C6H18O8P2Zn [C2/c] by ML-HSE06 → estimated band gap 7.24 eV
La3MoO6Cl3 [C2/c] by ML-HSE06 → estimated band gap 3.93 eV
NaAlW7Si13N28 [R3] by ML-HSE06 → estimated band gap 2.62 eV
FrRu(SeO4)2 [C2/m] by ML-HSE06 → estimated band gap 2.30 eV
SrCdB2O5 [P1] by ML-HSE06 → estimated band gap 4.76 eV
Li5InS4 [P2/m] by ML-HSE06 → estimated band gap 3.24 eV
TaNbRe2 [Fm-3m] by ML-HSE06 → estimated band gap 0.00 eV
Cu2CdSnTeS3 [Cm] by ML-QSGW → estimated band gap 1.13 eV
C12H8NiMo3N4O11 [P-1] by ML-HSE06 → estimated band gap 3.24 eV
Hf8MgSn2N4 [Pm-3m] by ML-HSE06 → estimated band gap 0.00 eV
La6GeSe5 [C2/m] by ML-HSE06 → estimated band gap 0.00 eV
SiTeO3 [P21/c] by ML-HSE06 → estimated band gap 3.56 eV
KBa2AsO [Pnma] by ML-HSE06 → estimated band gap 1.47 eV
LiAlSn2Br12 [R-3] by ML-DD-r2SCANH with spin-orbit coupling → estimated band gap 4.03 eV
TiNH [P4/nmm] by ML-HSE06 → estimated band gap 0.26 eV
CuIn3P2Se2 [Cm] by ML-HSE06 → estimated band gap 0.81 eV
HgBe2Se3 [Fdd2] by ML-HSE06 → estimated band gap 2.58 eV
Ca3C3Te [P-6m2] by ML-HSE06 → estimated band gap 1.52 eV
MoONH [P3m1] by ML-HSE06 → estimated band gap 2.14 eV
Na4GaAl2Si3O12Br [Cc] by ML-HSE06 → estimated band gap 5.80 eV
TlRuF6 [I-42m] by ML-HSE06 → estimated band gap 2.77 eV
CaSn4Se5 [I4/m] by ML-QSGW → estimated band gap 0.65 eV
Fr2K5O2Br3 [I4/mmm] by ML-HSE06 → estimated band gap 2.02 eV
Os2GeAs [P21] by ML-HSE06 → estimated band gap 0.61 eV
CaAgAsO4 [I-4] by ML-HSE06 → estimated band gap 3.55 eV
Ge7Si9 [Pm] by ML-HSE06 → estimated band gap 0.97 eV
TaCoN [Pnma] by ML-HSE06 → estimated band gap 0.00 eV
sodium zinc antimonide [P63/mmc] by ML-HSE06 → estimated band gap 0.97 eV
Np2N3 [Ia-3] by ML-HSE06 → estimated band gap 0.60 eV
Li4ThSe4 [C2/m] by ML-GW (G0W0@HSE06) → estimated band gap 3.98 eV
(PH4)2TiF6 [P-3m1] by ML-HSE06 → estimated band gap 5.53 eV
NbSn10C4SbO32 [Cm] by ML-HSE06 → estimated band gap 2.44 eV